ML estimates:

When CuRb2P (space group Cmcm) is calculated with ML-DFT-r2SCAN, the conduction-band effective mass is 0.41 mₑ.

We ran ML-r2SCAN+rVV10 on C10H3Cl6PO (space group P21) and found that its conduction-band effective mass is 5.3 mₑ.

When LiSrGaF6 (space group P312) is calculated with ML-DFT-r2SCAN, the conduction-band effective mass is 0.62 mₑ.

We ran ML-r2SCAN+rVV10 on P17H16N4S (space group P-1) and found that its conduction-band effective mass is 3.6 mₑ.

When C14H20CoN8O8 (space group P-1) is calculated with ML-r2SCAN+rVV10, the conduction-band effective mass is 13.8 mₑ.

We ran ML-r2SCAN+rVV10 on C6H4BrCu2N5 (space group Cc) and found that its conduction-band effective mass is 5.2 mₑ.

When Bi2CaO4 (space group C2/c) is calculated with ML-DFT-r2SCAN, the conduction-band effective mass is 0.85 mₑ.

When Ta3Sc3Sr4Ba2O18 (space group P-1) is calculated with ML-DFT-r2SCAN, the conduction-band effective mass is 0.79 mₑ.

When AlInCu2Te4 (space group I-42m) is calculated with ML-r2SCAN+rVV10, the conduction-band effective mass is 0.181 mₑ.

We ran ML-r2SCAN+rVV10 on Sn11H11CdN3O8 (space group P-1) and found that its conduction-band effective mass is 1.07 mₑ.

We ran ML-r2SCAN+rVV10 on ordered RbI0.2Br0.8 (space group Immm) and found that its conduction-band effective mass is 0.38 mₑ.

When NH4Sr(C2O4)2·H2O (space group P2/c) is calculated with ML-r2SCAN+rVV10, the conduction-band effective mass is 4.7 mₑ.

We ran ML-r2SCAN+rVV10 on K2RbTl3O6 (space group I4/mcm) and found that its conduction-band effective mass is 0.34 mₑ.

We ran ML-r2SCAN+rVV10 on La2AcK4Fr2Se3N3 (space group P-1) and found that its conduction-band effective mass is 0.42 mₑ.

We ran ML-r2SCAN+rVV10 on SnCaSe2 (space group Cm) and found that its conduction-band effective mass is 0.192 mₑ.

When Ga3LaCaS7 (space group P21) is calculated with ML-DFT-r2SCAN, the conduction-band effective mass is 0.85 mₑ.

We ran ML-r2SCAN+rVV10 on Al6NaSb7Te8Cl24 (space group P1) and found that its conduction-band effective mass is 1.90 mₑ.

We ran ML-DFT-HSE06 on FeGaSr2C4O4 (space group P21/c) and found that its conduction-band effective mass is 3.4 mₑ.

We ran ML-r2SCAN+rVV10 on Ba4Ge8Te5Se15 (space group Fd-3m) and found that its conduction-band effective mass is 0.66 mₑ.

We ran ML-DFT-r2SCAN on IrCsF5 (space group Pnma) and found that its conduction-band effective mass is 28 mₑ.

We ran ML-r2SCAN+rVV10 on Cs3Ge2Cl7 (space group I4/mmm) and found that its conduction-band effective mass is 0.30 mₑ.

When Nb2MnCa3O9 (space group P-3m1) is calculated with ML-r2SCAN+U, the conduction-band effective mass is 0.98 mₑ.

When CrBa2TeO6 (space group C2/m) is calculated with ML-r2SCAN+U, the conduction-band effective mass is 1.49 mₑ.

When NiMg30CaO32 (space group P4/mmm) is calculated with ML-DFT-r2SCAN, the conduction-band effective mass is 26.6 mₑ.